Machine-learning estimates, not calculations

At the surrogate HSE06 level, C on the Ge sublattice with a single Sn atom replacing Ge as its nearest neighbour in rutile GeO2 shows a pair binding energy for a Fermi level at the valence band's top of 0.34 eV.
According to surrogate HSE06, a nearest-neighbor pair of a fluorine atom at an interstitial site and a magnesium atom occupying a silicon site in sinoite (Si2N2O) has a binding energy for Mg_Si(0) + F_i(-1) → Mg_Si–F_i(-1) of 1.64 eV.
According to ML-predicted HSE06, Al at a site normally held by Sn paired with B substituting for Sn at nearest-neighbour distance in rutile SnO2 has a binding energy of the complex formed via Al_Sn(+1) + B_Sn(+1) → Al_Sn–B_Sn(+2) of 0.97 eV.
According to surrogate HSE06, interstitial C next to interstitial Ni in silicon has a binding energy (positive if they attract) (C_i(+1) + Ni_i(0) → C_i–Ni_i(+1)) of 0.73 eV.
According to surrogate HSE06, Zn substituting for Ge directly beside the H interstitial in diamond-cubic Ge (Fd-3m) has a binding energy when E_F lies at mid-gap of 1.1 eV.
According to ML-predicted HSE06, Lu substituting for Al in the first coordination shell of a vacancy on the N sublattice in wurtzite AlN has a Fermi-level-dependent binding energy at mid-gap of 0.75 eV.
According to ML-HSE06, an interstitial N atom paired with Zn on the O sublattice at nearest-neighbour distance in wurtzite ZnO has a stabilization energy of the pair in Zn_O(+2) + N_i(+1) → Zn_O–N_i(+3) of 2.21 eV.
At the ML-predicted HSE06 level, Ca on Zn's site next to a vacancy of Zn in zinc-blende ZnSe shows a charge-conserving binding energy for Ca_Zn(0) + v_Zn(0) → Ca_Zn–v_Zn(0) of 0.44 eV.